Properties predicted by machine learning:

When Cs2CeNdGe2S8 (space group P3m1) is calculated with ML-r2SCAN+rVV10, the Debye temperature θD from the average phonon frequency is 347 K.
We ran ML-DFT-r2SCAN on Rb3AuO2 (space group P42/mnm) and found that its Debye temperature θD from the average phonon frequency is 305 K.
We ran ML-DFT-r2SCAN on Cs2RuO3 (space group P-62c) and found that its Debye temperature θD from the average phonon frequency is 454 K.
We ran ML-r2SCAN+rVV10 on Se2S (space group I4/mmm) and found that its Debye temperature θD from the average phonon frequency is 290 K.
When FeTi4(AsO4)6 (space group P-1) is calculated with ML-r2SCAN+U, the Debye temperature θD from the average phonon frequency is 799 K.
When yttrium oxyiodide (YOI) (space group P321) is calculated with ML-r2SCAN+rVV10, the Debye temperature θD from the average phonon frequency is 435 K.
We ran ML-r2SCAN+rVV10 on Li2BeOTe4 (space group I-42m) and found that its Debye temperature θD from the average phonon frequency is 410 K.
When Ca2LaMoSe6 (space group P1) is calculated with ML-r2SCAN+U, the Debye temperature θD from the average phonon frequency is 263 K.
We ran ML-DFT-r2SCAN on Hf2Sc13Al5Pd (space group P-3m1) and found that its Debye temperature θD from the average phonon frequency is 338 K.
We ran ML-DFT-r2SCAN on Ir2ZrF (space group I4/mmm) and found that its Debye temperature θD from the average phonon frequency is 341 K.
We ran ML-r2SCAN+U on Cr(SeO4)F (space group C2/c) and found that its Debye temperature θD from the average phonon frequency is 782 K.
When CaCu8P4 (space group I4/m) is calculated with ML-DFT-r2SCAN, the Debye temperature θD from the average phonon frequency is 344 K.